Provenance: each value below was estimated by a machine-learned model emulating the named method, and none was calculated or measured. Some random noise has been added.

Density functional theory with estimated HSE06 puts the defect-pair binding energy (all species neutral, positive for attraction) for substitutional La on the Ge site immediately neighbouring Ag at an interstitial site in SiGe, ordered as zinc blende (the real alloy is random) at about 2.5 eV.
Based on estimated r2SCAN, the minimum segregation energy (interface minus semiconductor interior, at the most favourable site) for Mo at an interstitial site at an interface site in the amorphous Al2Hf2O7/Si(001) stack (remark: an idealized interface; a learned potential made the glass) is estimated at 0.1 eV.
The predicted defect-pair binding energy (all species neutral, positive for attraction) for the centre in wurtzite BeO resulting from the capture of an interstitial Au atom by the V_O defect, using estimated HSE06, is about 8.4 eV.
As for AlN (P63mc) containing an interstitial Cl atom and a single Au interstitial as nearest neighbours, the pairing energy (isolated neutral defects minus neutral pair, positive if bound) with estimated HSE06 comes out at about 1.4 eV.
With exchange and correlation described by estimated r2SCAN, the relaxed adhesion energy (work per area to split the interface, minimized over which surface keeps the impurity) for the Ag(001)/Al-ended Ti2AlN(0001) (211 MAX structure) stack with O at an areal density of 7.6 nm^-2 between the layers (remark: not checked against measurements) is 0.9 J/m².
We report the estimated r2SCAN+rVV10 interfacial work of separation for Bi(0001) on NiSi2(110) (fluorite structure) with F impurities at 1.3e15 cm⁻² where the two meet (remark: this method has passed no lab check, and failed one on pairs that react) as about 0.49 J/m2.
The estimated HSE06 value of the neutral-pair binding energy for a single vanadium atom replacing Mo immediately neighbouring Ge on the Mo sublattice in monolayer MoS2 is 0.7 eV.
For the interfacial segregation energy of As substituting for Si at the boundary between SiGe(001) and a film of LaGe (relaxed from COD 7222537) (remark: an idealized interface), estimated r2SCAN yields -0.9 eV.
[estimated HSE06] The binding energy (separated minus paired, all defects neutral) for one Sb atom in place of a host O atom as a nearest neighbour of a vacant O site in fluorite CeO2 is 1.81 eV.
Estimated HSE06 puts the interstitial trapping energy for a cluster of four B substituted next to a vacancy in Si with a single Au interstitial attached (remark: all defects neutral) at 4.5 eV.
